Estimates, from a fitted model

For each compound: ML-estimated volume modulus [GPa]; ML-estimated elastic modulus [GPa]; ML-estimated enthalpy of formation ΔH_f [eV/atom]; ML-estimated volume per atom V₀ [Å³ per atom]
OsNiAs6 | 120 168 -0.25 18.03
NbGeSe | 90 151 -0.71 18.21
Nb2Al0.5Ga0.5Sb3 | 120 171 -0.42 20.8
O$_{7}$Os$_{2}$Pb$_{2}$ | 150 173 -1.22 13.27
Nd$_{3}$Sr$_{2}$ | 20 26.3 -0.04 42.4
BaCaPb2O6 | 120 137 -1.97 14.73
K$_{2}$Sb | 16 19.5 -0.54 39.4
Ba$_{2}$CdS$_{5}$ | 40 47.2 -1.47 26.8